Sr2Ca4Mn5TiO18 (P21)
functional: ML-r2SCAN+U
estimated bandgap: 1.1 eV

Mg9Sn2GeB4 (P4mm)
functional: ML-DFT-r2SCAN
estimated bandgap: 0.0 eV

Ca1 Gd1 Na3 O6 Sn1 (C2)
functional: ML-DFT-r2SCAN
estimated bandgap: 3.7 eV

Al1 Pd5 Zn1 (P4/mmm)
functional: ML-DFT-r2SCAN
estimated bandgap: 0.0 eV

sinoite (Si2ON2)
functional: ML-optB86b-vdW
estimated bandgap: 5.0 eV

Cu2 Ni1 O5 Sn1 (C2/m)
functional: ML-r2SCAN+U
estimated bandgap: 1.3 eV

Ge2 La12 S9 Si1 (P4/mmm)
functional: ML-r2SCAN+rVV10
estimated bandgap: 0.0 eV

Pd3 Sb1 Sn2 (Pnma)
functional: ML-r2SCAN+rVV10
estimated bandgap: 0.0 eV

Gd3 Nb3 O16 Ta1 Tb1 (Cm)
functional: ML-DFT-r2SCAN
remark: 4f levels left out
estimated bandgap: 3.9 eV

Al5 Mo6 Pa1 (Immm)
functional: ML-DFT-r2SCAN
estimated bandgap: 0.0 eV

Ag9 H6 Nb12 Rh5 (P4/nmm)
functional: ML-r2SCAN+rVV10
estimated bandgap: 0.0 eV

I9 K1 Rb8 Tl1 (Amm2)
functional: ML-r2SCAN+rVV10
estimated bandgap: 0.4 eV